Estimated by a model fitted to DFT

According to estimated DFT-r2SCAN, Cd migration by the interstitial mechanism in GaP (F-43m) (zinc-blende, charge +2) has a migration barrier of 0.67 eV.
At the surrogate DFT-r2SCAN level, migration of the Ti interstitial in 3C-carborundum (No. 216) (charge state +2) shows a migration barrier of 2.43 eV.
According to ML-estimated DFT-r2SCAN, migration of the Ru interstitial in tetragonal zirconium oxide (No. 137) (charge state +2) has a migration barrier of 2.56 eV.
At the ML-DFT-HSE06 level, migration of the Ta interstitial in zinc-blende aluminium arsenide (No. 216) (charge state 0) shows a migration barrier of 1.84 eV.
At the ML-predicted DFT-r2SCAN level, migration of the Cr interstitial in zinc-blende indium(III) phosphide (No. 216) (charge state +2) shows a migration barrier of 0.91 eV.
At the ML-estimated DFT-HSE06 level, Ga migration by the interstitial mechanism in BeO (P63mc) (wurtzite, charge 0) shows a migration barrier of 0.94 eV.
At the estimated DFT-r2SCAN level, vacancy-assisted diffusion of substitutional Sr on Ga sites in β-gallia (No. 12) (charge state -4) shows a migration barrier of 2.32 eV.
According to surrogate DFT-r2SCAN, Ta migration by the interstitial mechanism in SnO (P4/nmm) (tetragonal, charge +4) has a migration barrier of 1.19 eV.
At the ML-estimated DFT-r2SCAN level, Ba migration by the vacancy mechanism in BAs (F-43m) (zinc-blende, on B's site, paired with a vacancy of B, charge 0) shows a migration barrier of 3.91 eV.
According to ML-predicted DFT-r2SCAN, vacancy-assisted diffusion of substitutional W on Y sites in rhombohedral yttrium oxide fluoride (No. 166) (charge state 0) has a migration barrier of 3.52 eV.
According to ML-DFT-r2SCAN, Ag migration by the interstitial mechanism in HfSiO4 (I41/amd) (zircon-type, charge -1) has a migration barrier of 0.23 eV.
According to ML-estimated DFT-r2SCAN, vacancy-assisted diffusion of substitutional Pd on Ge sites in diamond-cubic germanium (No. 227) (charge state 0) has a migration barrier of 0.91 eV.
At the ML-DFT-r2SCAN level, migration of the P interstitial in wurtzite zinc(II) oxide (No. 186) (charge state +1) shows a migration barrier of 1.09 eV.
At the ML-estimated DFT-r2SCAN level, W migration by the interstitial mechanism in ZnTe (F-43m) (zinc-blende, charge +4) shows a migration barrier of 1.58 eV.
According to ML-DFT-HSE06, migration of the W interstitial in α-quartz germanium oxide (No. 152) (charge state +6) has a migration barrier of 1.8 eV.
At the ML-DFT-r2SCAN level, migration of the Ta interstitial in zinc-blende gallium(III) antimonide (No. 216) (charge state +3) shows a migration barrier of 1.56 eV.
At the ML-estimated DFT-r2SCAN level, vacancy-assisted diffusion of substitutional Sr on Al sites in corundum aluminium oxide (No. 167) (charge state -4) shows a migration barrier of 2.68 eV.
According to ML-predicted DFT-HSE06, migration of the N interstitial in bixbyite yttrium(III) oxide (No. 206) (charge state +1) has a migration barrier of 1.98 eV.
According to ML-DFT-r2SCAN, migration of the Sb interstitial in bulk 2H-molybdenum(IV) sulfide (No. 194) (charge state +1) has a migration barrier of 0.9 eV.
At the ML-predicted DFT-r2SCAN level, vacancy-assisted diffusion of substitutional Ru on Si sites in fluorite-type cobalt disilicide (No. 225) shows a migration barrier of 1.99 eV.
According to ML-estimated DFT-r2SCAN, migration of the N interstitial in rutile stannic oxide (No. 136) (charge state -3) has a migration barrier of 1.47 eV.
According to ML-estimated DFT-HSE06, migration of the W interstitial in rhombohedral lanthanum aluminum oxide (No. 167) (charge state +3) has a migration barrier of 2.24 eV.
According to ML-predicted DFT-r2SCAN, vacancy-assisted diffusion of substitutional Sb on Cu sites in fcc copper (No. 225) has a migration barrier of 0.82 eV.
At the estimated DFT-r2SCAN level, vacancy-assisted diffusion of substitutional Lu on Ag sites in fcc elemental silver (No. 225) shows a migration barrier of 0.95 eV.
According to ML-estimated DFT-r2SCAN, vacancy-assisted diffusion of substitutional B on Ta sites in bcc tantalum metal (No. 229) has a migration barrier of 1.19 eV.
At the ML-DFT-r2SCAN level, Si migration by the interstitial mechanism in C (Fd-3m) (diamond-cubic, charge +2) shows a migration barrier of 2.7 eV.